ML-r2SCAN meta-GGA predicts that Hf₃Zn₃₃Co₂Ir (P-4m2) has a cohesive energy per atom with spin-orbit coupling (SOC) of 2.2 eV/atom.
ML-r2SCAN meta-GGA predicts that ScIrAl₅ (P4/mmm) has a cohesive energy per atom with spin-orbit coupling (SOC) of 4.7 eV/atom.